These calculated values have been blurred a little, so none is exact

Compound; Space group; System; Method; Remark; Result
4H-SiC; P63mc; Al on Si's site next to Si on C's site; approximate hybrid DFT (HSE06); -; association energy for neutral defects (positive means attraction) 0.3 eV
diamond cubic Si; Fd-3m; As on Si's site next to Zn on Si's site; approximate hybrid DFT (HSE06); -; association energy for As_Si^+ + Zn_Si^0 ⇌ (As_Si-Zn_Si)^+ (positive means attraction) 0.84 eV
monoclinic ZrO2; -; pair made of titanium substituting for zirconium and nitrogen substituting for oxygen; approximate hybrid DFT (HSE06); -; transition level ε(−/2−) measured down from the CBM 0.85 eV
ordered ferroelectric Hf0.5Zr0.5O2; -; tantalum interstitial migration, net charge +5; approximate hybrid DFT (HSE06); "The r2SCAN search in the smaller supercell gave a path whose top lies 0.3 eV above this path's highest saddle in that same cell; r2SCAN's barrier changed by -0.65 eV from the smaller supercell to the larger, so it may not be converged in the cell's size"; ΔEm ([1 0 -1] direction) 2.71 eV
HfSiO4; I41/amd; B on Si's site next to N on O's site; approximate hybrid DFT (HSE06); -; association energy for neutral defects (positive means attraction) 1.12 eV
cubic Sc2O3; -; pair made of zirconium substituting for scandium and zirconium substituting for scandium; approximate hybrid DFT (HSE06); -; association energy for Zr_Sc^+ + Zr_Sc^+ ⇌ (Zr_Sc-Zr_Sc)^2+ (positive means attraction) -0.16 eV
alpha-Al2O3; R-3c; pair made of silicon substituting for aluminum and germanium substituting for aluminum; approximate hybrid DFT (HSE06); -; transition level ε(2+/0) measured from the VBM 4.57 eV
ZnTe; -; Vac_Te-mediated As_Te diffusion, singly negative; approximate DFT (r2SCAN); -; E_mig for 3D diffusion 2.46 eV
β-Ga2O3; C2/m; Be on Ga's site next to Cl on O's site; approximate hybrid DFT (HSE06); -; association energy for Be_Ga^+ + Cl_O^+ ⇌ (Be_Ga-Cl_O)^2+ (positive means attraction) 0.54 eV
diamond (C); -; pair made of an oxygen substitutional and a nitrogen substitutional; approximate hybrid DFT (HSE06); -; association energy for neutral defects (positive means attraction) 4.17 eV
AlAs; F-43m; Si migration by the interstitial mechanism, zinc-blende, charge 0; approximate DFT (r2SCAN); "At the highest saddle the closed shell isn't the lowest electronic state; If the spin changes on the way, to 2 unpaired electrons, the barrier in r2SCAN could be as low as 0.52 eV"; E_mig for 3D diffusion 0.79 eV
CuAu-I ordered InGaAs2; P-4m2; Be on Ga's site next to a vacancy of As, an ordered alloy; approximate hybrid DFT (HSE06); -; transition level ε(2+/0) measured from the VBM -0.03 eV
GaN; -; pair made of a fluorine interstitial defect and iron substituting for gallium; approximate hybrid DFT (HSE06); "Fe_Ga–F_i(+1) can rearrange into a lower defect; Fe_Ga–F_i can rearrange into a lower defect"; transition level ε(+/0) measured from the VBM 0.37 eV
GaP; -; pair made of sulfur substituting for phosphorus and oxygen substituting for phosphorus; approximate hybrid DFT (HSE06); the host may rearrange around O_P–S_P(0); transition level ε(2+/0) measured from the VBM 0.37 eV
monoclinic HfO2; -; pair made of scandium substituting for hafnium and calcium substituting for hafnium; approximate hybrid DFT (HSE06); "the host may rearrange around Ca_Hf–Sc_Hf(0); the host may rearrange around Ca_Hf–Sc_Hf(-1)"; transition level ε(0/−) measured from the VBM 0.88 eV
AlN; -; pair made of zinc substituting for aluminum and carbon substituting for nitrogen; approximate hybrid DFT (HSE06); -; association energy for C_N^- + Zn_Al^- ⇌ (C_N-Zn_Al)^2- (positive means attraction) -0.34 eV
InP; -; pair made of tin substituting for indium and nitrogen substituting for phosphorus; approximate hybrid DFT (HSE06); -; association energy for neutral defects (positive means attraction) -0.26 eV
ZrSiO4; I41/amd; Ge migration by the interstitial mechanism, zircon-type, charge 0; approximate hybrid DFT (HSE06); -; ΔEm ([0 0 1] direction) 0.05 eV
α-quartz SiO2; P3221; As on Si's site next to P on Si's site; approximate hybrid DFT (HSE06); the host may rearrange around As_Si–P_Si(0); association energy for neutral defects (positive means attraction) 3.73 eV
ZnSe; -; bromine interstitial migration, singly positive; approximate DFT (r2SCAN); -; E_mig for 3D diffusion 0.98 eV
Si2N2O; Cmc21; Ni migration by the interstitial mechanism, orthorhombic, charge +1, unpaired electrons: 1; approximate DFT (r2SCAN); -; ΔEm ([0 0 1] direction) 0.01 eV
zincblende BN; -; hydrogen interstitial migration, singly positive; approximate hybrid DFT (HSE06); -; E_mig for 3D diffusion 0.62 eV
diamond-cubic Ge; Fd-3m; C on Ge's site next to a vacancy of Ge; approximate hybrid DFT (HSE06); -; transition level ε(0/−) measured from the VBM 0 eV
zinc-blende SiGe; F-43m; vacancy of Ge next to a vacancy of Ge, an ordered alloy; approximate hybrid DFT (HSE06); "v_Ge–v_Ge(0) can rearrange into a lower defect; v_Ge(0) can rearrange into a lower defect"; association energy for Fermi energy at the valence band edge (positive means attraction) 1.55 eV